Neural-network predictions for materials that may not exist

Crystal	Space group	Case	Functional	Remark	Result
Ba5Si3	P63/mcm	(10-12) surface	ML-r2SCAN+rVV10	-	surface energy 0.52 J/m2
tetragonal PtS (110) grown on tetragonal Ba2ZrO4 (001)	-	-	ML-r2SCAN+rVV10	this method failed a lab check	work of separation 1.10 J/m²
MgIn10Se16	P-4m2	selenium vacancy defect (Vac_Se)	ML-DD-RSH-CAM	further charges may be stable	transition level above valence band (0/-1) 1.64 eV
Y2SiO5	P21/c	-	ML-HSE06	-	predicted band gap 6.59 eV
NiPt2Si6	P-3m1	(01-11) surface	an ML model of the study of adsorption in HSE06 (starting from r2SCAN+rVV10's structures)	-	adsorption energy of HCOO by HSE06 -1.61 eV
MgAl2S4	R-3m	nickel-for-magnesium substitution (Ni_Mg), at the allowed chemical potentials that minimize its formation energy	ML-r2SCAN+rVV10 with HSE06 band edges	further charges may be stable	formation energy with Fermi level in mid gap 0.18 eV
CoPtF6	P-31c	-	ML-HSE06	-	electronic permittivity 2.98
Li16NiSn3	P4122	-	ML-r2SCAN	-	resistivity at 300 K 50 μΩ cm
Cu alloyed with N (T = 450 K)	-	-	ML-r2SCAN	-	free energy of segregation to grain boundaries -0.66 eV
junction between β-Al0.5In0.25Ga1.25O3 and β-Al1.25In0.5Ga0.25O3, strained to β-Al0.75Ga1.25O3 (010)	-	-	an ML model of a dielectric-dependent hybrid + SOC	this method failed a lab check	electron barrier from the first layer into the second 0.14 eV
BaH4Br2F5·BaH3	Cc	(0 1 0) surface	ML-r2SCAN+rVV10	-	ionization potential 6.88 eV
CsRbPbSi	I41/a	-	ML-r2SCAN	-	electron effective mass 0.63 m_e
amorphous In20Si19Te61	-	-	ML-r2SCAN+rVV10	a learned potential made the glass	density 4.97 g/cm³
amorphous Sn79B11In10 oxide	-	-	ML-r2SCAN+rVV10	a learned potential made the glass	Young's modulus 122 GPa
Mn3Sc7	Im-3m	Mn and Sc on each other's sites, charge: 0	ML-r2SCAN	-	energy to exchange two nearby atoms 1.00 eV
TiAl(101) on BN(110) (zinc blende structure)	-	-	ML-r2SCAN+rVV10	this method failed a lab check	work of separation 2.28 J/m²